Estimates for ideal, clean interfaces

Within ML-estimated r2SCAN+rVV10, Ir(111) deposited on Nb3Au(100) is found to have a separation work of 5.18 J/m2. Within ML-estimated r2SCAN+rVV10, TmAu(110) deposited on SrSn2As2(0001) is found to have a separation work of 1.29 J/m2. Cr(110) deposited on BaZnO2(01-12) was studied in ML-estimated r2SCAN+rVV10 (remark: this method failed a lab check: work of separation), where its separation work equals 2.3 J/m2. LaTe(100) deposited on TaN(11-20) [P-62m] was studied in ML-estimated r2SCAN+rVV10, where its separation work equals 2.28 J/m2. Within ML-estimated r2SCAN+rVV10, LaRh(111) deposited on CuInSe2(110) (remark: this method failed a lab check: work of separation) is found to have a separation work of 1.8 J/m2. Cu(111) deposited on TiB2(0001) was studied in ML-estimated r2SCAN+rVV10, where its separation work equals 4.5 J/m2. Within ML-estimated r2SCAN+rVV10, Ta(110) on In2O3(11−20) (corundum structure) (remark: this method failed a lab check: a work of adhesion's change between two substrates) is found to have an ideal work of separation (W_sep) of 3.81 J/m2. SrHfO3(010) deposited on BaSrTi2O6(110) [perovskite (100)] was studied in ML-estimated r2SCAN+rVV10, where its separation work equals 3.11 J/m2. Within ML-estimated r2SCAN+rVV10, Pd2B(010) deposited on K2O(110) (remark: this method failed a lab check: work of separation) is found to have a separation work of 1.62 J/m2. Ta5N6(0001) deposited on PaN(111) was studied in ML-estimated r2SCAN+rVV10, where its separation work equals 2.44 J/m2. Within ML-estimated r2SCAN+rVV10, I-42d CuGaS2(110) on P63/mmc LiO(11-20) is found to have a separation work of 0.85 J/m2. Within ML-estimated r2SCAN+rVV10, BaHCl(001) deposited on hexagonal CdS(11-20) is found to have a separation work of 0.3 J/m2.